Approximate values: calculated results with some random noise added.

Question: For C on N's site next to interstitial H in β-Si3N4 (P63/m), what is the binding energy Eb for neutral pair from neutral constituents (energy released on pairing) in approximate HSE06 hybrid DFT? Answer: 3.67 eV.
This section concerns Ta_Hf-Sc_Hf in o-HfO2 (Pca21, orthorhombic), whose binding energy Eb for neutral pair from neutral constituents (energy released on pairing) in approximate HSE06 hybrid DFT is 4.46 eV.
Using approximate HSE06 hybrid DFT, we find that the binding energy Eb for neutral pair from neutral constituents (energy released on pairing) for F_O-Al_Ti in antiferrodistortive SrTiO3 (remark: sensitive to the host's soft mode; the perfect host can distort, which the reference lacks) is 3.45 eV.
Note that the approximate HSE06 hybrid DFT binding energy Eb for neutral pair from neutral constituents (energy released on pairing) for Sc_Ga-C_Ga in wurtzite GaN (P63mc, hexagonal) is about 0.57 eV.
For the binding energy Eb for neutral pair from neutral constituents (energy released on pairing) for V_In-N_P in zinc-blende InP (F-43m, cubic) (remark: N_P–v_In(0) can rearrange into a lower defect; the host may rearrange around N_P–v_In(0); N_P–v_In can rearrange into a lower defect; v_In(0) can rearrange into a lower defect; the host may rearrange around v_In(0); v_In can rearrange into a lower defect), the approximate HSE06 hybrid DFT value is about 0.0 eV.
Q: What is the approximate HSE06 hybrid DFT binding energy Eb for neutral pair from neutral constituents (energy released on pairing) for O_i-Si_Ga in β-Ga2O3? A: about 1.15 eV.
The approximate HSE06 hybrid DFT result for the binding energy Eb for neutral pair from neutral constituents (energy released on pairing) of V_O-Al_Hf in monoclinic HfO2 is about 3.6 eV.
Evaluating the binding energy Eb for neutral pair from neutral constituents (energy released on pairing) for Zr_In-Mg_In in bixbyite In2O3 (Ia-3, cubic) with approximate HSE06 hybrid DFT gives 2.6 eV.
According to approximate HSE06 hybrid DFT, the binding energy Eb for neutral pair from neutral constituents (energy released on pairing) for S_P-Mg_In in cubic InP (F-43m, cubic) equals 2.44 eV.
In the case of Sn_Ga-Al_Zn in indium gallium zinc oxide InGaZnO4 (P2/m, monoclinic, ordered alloy), the binding energy Eb for neutral pair from neutral constituents (energy released on pairing) from approximate HSE06 hybrid DFT is -0.76 eV.
Approximate HSE06 hybrid DFT puts the binding energy Eb for neutral pair from neutral constituents (energy released on pairing) for N_B-B_N in h-BN at 6.65 eV.
Next is Be on Ga's site next to Se on As's site in zinc-blende GaAs (F-43m), where approximate HSE06 hybrid DFT puts the binding energy Eb for neutral pair from neutral constituents (energy released on pairing) at 1.7 eV.
With exchange and correlation described by approximate HSE06 hybrid DFT, the binding energy Eb for neutral pair from neutral constituents (energy released on pairing) for In_Hf-F_O in monoclinic HfO2 (P21/c, monoclinic) is about 6.05 eV.
Within approximate HSE06 hybrid DFT, the binding energy Eb for neutral pair from neutral constituents (energy released on pairing) for H_i-Sc_Ti in tetragonal SrTiO3 (I4/mcm, tetragonal) (remark: sensitive to the host's soft mode; the perfect host can distort, which the reference lacks) comes to about 2.96 eV.
In the approximate HSE06 hybrid DFT description of V_O-B_Si in sinoite (Si2N2O), the binding energy Eb for neutral pair from neutral constituents (energy released on pairing) is about 2.45 eV.
We report the approximate HSE06 hybrid DFT binding energy Eb for neutral pair from neutral constituents (energy released on pairing) for C on N's site next to Mg on Al's site in wurtzite AlN (P63mc) as 0.6 eV.
Using approximate HSE06 hybrid DFT, we find that the binding energy Eb for neutral pair from neutral constituents (energy released on pairing) for Ga_i-Mg_Ga in monoclinic Ga2O3 is about 3.68 eV.
